{"formula": "Ir3FeGaSc", "sg": "C2, no. 5", "case": "(30-1) face", "xc": "ML-RPBE", "RPBE-calculated nitrogen adsorption energy ΔE_N* [eV]": -0.6}
{"formula": "AlInAg2Te4", "sg": "I-4, no. 82", "case": "tellurium-site vacancy", "xc": "ML-DD-RSH-CAM", "remark": "further charges may be stable", "acceptor ionization energy (0/-) [eV]": 1.2}
{"formula": "junction between Na0.5K0.5NbO3 and LaY0.75In0.25O3, coherently strained to (001)-oriented La0.5Y0.5ScO3", "xc": "an ML model of a dielectric-dependent hybrid + SOC", "remark": "this method failed a lab check", "ΔE_c (LaIn0.25Y0.75O3 relative to K0.5Na0.5NbO3) [eV]": 3.4}
{"formula": "Li3AgF6", "sg": "R-3", "case": "(0001) surface", "xc": "ML-r2SCAN+U+rVV10", "ionization energy [eV]": 8.5}
{"formula": "Y4V4Ag3Os2O19", "sg": "Pnma", "xc": "ML-DFT-HSE06", "estimated bandgap energy [eV]": 1.1}
{"formula": "amorphous Ag24Si36S26Te14", "xc": "ML-DFT-r2SCAN", "remark": "a learned potential made the glass", "ε(0)": 16}
{"formula": "fcc Co", "case": "Ba at infinite dilution", "xc": "ML-DFT-r2SCAN", "solution enthalpy referenced to the pure solute element [eV]": 5.8}
{"formula": "Zn3Hf9Te4", "sg": "I4/mmm, no. 139", "case": "single Te ↔ Hf site swap, charge: 0", "xc": "ML-DFT-r2SCAN", "antisite pair formation energy (nearby sites) [eV]": 3.0}